Ca2Mg2Sn3Bi10Pb4 (space group P-42m) was studied in ML-r2SCAN, where its plasma energy equals 2.4 eV.
CuGa2 on top of β-Ga2O3 (100) was studied in ML-r2SCAN, where its interfacial energy σ equals 1.3 J/m^2.
Within ML-r2SCAN, the neutral gold vacancy (VAu) in Te3Pb3Au4S3O12 (space group P-1) (Au-rich) is found to have a formation energy E_f of 0.7 eV.
WTe3 (space group Cmcm) was studied in ML-r²SCAN+rVV10, where its compression modulus equals 42 GPa.